the hexagonal CuMo2O15Si5(20-23) surface (P6_3/mmc, No. 194) was studied in ML-r2SCAN+U, where its IP equals 6.03 eV.

a-Sb39Te39Ge17Se5 was studied in ML-r2SCAN with HSE06's shift (remark: a learned potential made the glass; this method failed a lab check), where its predicted band gap energy by the Tauc method equals 0.44 eV.